Calculated results with some random noise added

Calculations on Lu on Hf's site next to S on O's site in monoclinic HfO2 (P21/c) with approximate HSE (remark: Lu_Hf–S_O(+7) may not be converged; S_O(+8) may not be converged; a level of Lu_Hf–S_O may be missing) yield an association energy for Fermi level at the host's own trapped hole's level (positive means attraction) of 1.28 eV.

With approximate HSE, we obtain for a N<sub>C</sub>-Be<sub>Si</sub> pair in 4H-carborundum an association energy for Fermi level in the middle of the gap (positive means attraction) of 2.13 eV.